trigonal Ag2CaBaP2 (P-3m1)
functional: ML-r2SCAN+rVV10
Debye characteristic temperature from the first moment of the phonon spectrum: 279 K

monoclinic In3SrGe2 (C2/m)
functional: ML-r2SCAN meta-GGA
interband ε_2 at 0.75 eV: 40

monoclinic La4GeAsSe2 (P2/m)
functional: ML-r2SCAN+rVV10
longitudinal speed of sound: 4.5 km s⁻¹

hexagonal SrInTi6 (P-6m2)
functional: ML-r2SCAN meta-GGA
density of states at the Fermi level: 0.7 per eV per atom

PbS (P4/nmm), interstitial Li, in the growth that favours it most
functional: ML-r2SCAN+rVV10 with HSE06 band edges
remark: further charges may be stable
E_f(q = +1, E_F = E_VBM): 0.0 eV

monoclinic TaHfZr2N4 (P2/m)
functional: ML-r2SCAN meta-GGA
N(E_F) including spin-orbit coupling: 0.34 per eV per atom

Os(0001) on CaO(110) (rock salt structure)
functional: ML-r2SCAN+rVV10
remark: this method failed a lab check
contact angle θ: 123 deg

P42/mnm magnesium fluoride (100) on a P-4m2 Si3Sb(210) [diamond structure (310)] substrate
functional: ML-r2SCAN+rVV10
interface dipole barrier: -0.2 eV

rhombohedral Ag4C7O16 (R-3m)
functional: ML-r2SCAN+rVV10
density: 4.0 g cm⁻³

monoclinic Zn2CdK2O4 (C2/m)
functional: ML-r2SCAN + spin-orbit coupling
SOC-corrected r2SCAN band gap: 1.7 eV

monoclinic Zn4O (C2/m)
functional: ML-r2SCAN meta-GGA
real part of the dielectric function at 633 nm: -1

tetragonal RhHg2SiSb4 (I-4)
functional: ML-r2SCAN+rVV10
V/N: 27 Å3/atom

triclinic LiMnTiP2O8F2 (P1)
functional: ML-HSE06 hybrid DFT
estimated smallest direct gap: 3.1 eV

cubic ZrGaSr2O6 (Fm-3m)
functional: ML-r2SCAN meta-GGA
visible light transmittance of a 10 nm film: 95 %

tetragonal Rh3Ti5 (P4/mmm)
functional: ML-r2SCAN meta-GGA
universal anisotropy index A^U: 0.5

rhombohedral Nb2Ba4SeO12 (R3m)
functional: ML-r2SCAN meta-GGA
maximum longitudinal piezoelectric stress coefficient: 2.0 C m⁻²